Estimates, from a fitted model

Columns: ML-estimated volume per atom [Å³]; ML-estimated isotropic shear modulus [GPa]; ML-estimated thermal conductivity [W m⁻¹ K⁻¹]; ML-estimated Debye temperature [K]; ML-estimated formation enthalpy [eV/at.]
Rb2Sc3IrW6O19 13.10 63 3.0 386 -2.5
O17Rb3Sb3Si3Te 14.66 47 1.8 411 -2.2
NaFeN 13.65 39 12 411 -0.29
Li10Mg5Te4O18 [P21/c] 11.78 36 1.9 435 -2.2
Dy0.4Er4.6Si14Ni4 16.24 75 19 449 -0.66
Y0.92La0.08Ni5 13.72 68 38 399 -0.33
Cs2NaRh(CO)6 17.83 14 1.7 248 -1.1
NaY2AuO5 13.03 57 2.4 384 -2.6